Surrogate-model predictions

## cubic TiN(100) on cubic Cu3Au(100)
ML-predicted r²SCAN+rVV10 results
separation work: 1.93 J/m²

## Fm-3m Cs2ZrCl6(100) on I-42d AgAlTe2(110)
ML-predicted r²SCAN+rVV10 results
separation work: 0.17 J/m²

## cubic NbN(100) on orthorhombic ScSi(010)
ML-predicted r²SCAN+rVV10 results
separation work: 1.76 J/m²

## Fd-3m ZrW2(111) on Pm-3m TmIn3(111)
ML-predicted r²SCAN+rVV10 results
separation work: 3.67 J/m²

## Rh(111)/Ta-terminated Ta2AlC(0001)
ML-predicted r²SCAN+rVV10 results
remark: this method has passed no lab check, and failed one on pairs that react
ideal work of separation (W_sep): 6.19 J/m²

## cubic Ir(110) on cubic PtSn2(110)
ML-predicted r²SCAN+rVV10 results
separation work: 3.54 J/m²

## cubic SrMg(110) on rhombohedral RbSmO2(0001)
ML-predicted r²SCAN+rVV10 results
remark: this method failed a lab check: work of separation
separation work: 0.15 J/m²

## hexagonal YCu5(10-10) on tetragonal Sn(110)
ML-predicted r²SCAN+rVV10 results
separation work: 2.31 J/m²

## orthorhombic ZrSi2(001) on hexagonal V2AlC(0001)
ML-predicted r²SCAN+rVV10 results
separation work: 4.28 J/m²

## tetragonal BaHCl(101) on cubic LiBr(100)
ML-predicted r²SCAN+rVV10 results
separation work: 0.32 J/m²

## hexagonal AlB2(10-11) on orthorhombic Au2O3(100)
ML-predicted r²SCAN+rVV10 results
remark: this method failed a lab check: work of separation
separation work: 5.2 J/m²

## trigonal HfTe2(0001) on cubic CoSi2(111)
ML-predicted r²SCAN+rVV10 results
separation work: 0.52 J/m²

## Fm-3m BaF2(111) on Cmc21 Rb2Se3(110)
ML-predicted r²SCAN+rVV10 results
separation work: 0.29 J/m²

## cubic ThTe(110) on cubic ThNiSn(110)
ML-predicted r²SCAN+rVV10 results
remark: this method failed a lab check: work of separation
separation work: 1.98 J/m²

## Im-3m Fe(100) on Fm-3m TbAs(100)
ML-predicted r²SCAN+rVV10 results
separation work: 2.83 J/m²

## orthorhombic SrSn(111) on hexagonal Sm(0001)
ML-predicted r²SCAN+rVV10 results
separation work: 1.47 J/m²

## trigonal Ni2In3(01-11) on hexagonal ZrNi3(0001)
ML-predicted r²SCAN+rVV10 results
separation work: 2.82 J/m²

## cubic Ge(111) on cubic Rb2Te(111)
ML-predicted r²SCAN+rVV10 results
separation work: 0.5 J/m²

## monoclinic ScNbO4(110) on tetragonal Ba2HfS4(001)
ML-predicted r²SCAN+rVV10 results
separation work: 0.74 J/m²

## orthorhombic Cu3Al(001) on tetragonal WSi2(001)
ML-predicted r²SCAN+rVV10 results
separation work: 2.99 J/m²

## hexagonal Zr(0001) on orthorhombic Nb2B3(010)
ML-predicted r²SCAN+rVV10 results
separation work: 4.19 J/m²

## tetragonal NbIr(100) on tetragonal TiAl(101)
ML-predicted r²SCAN+rVV10 results
separation work: 5.15 J/m²

## Pm-3m ThRh3(110) on R-3m Bi(0001)
ML-predicted r²SCAN+rVV10 results
separation work: 2.68 J/m²

## tetragonal Pt2Si(100) on orthorhombic FeSe2(101)
ML-predicted r²SCAN+rVV10 results
remark: this method failed a lab check: work of separation
separation work: 1.48 J/m²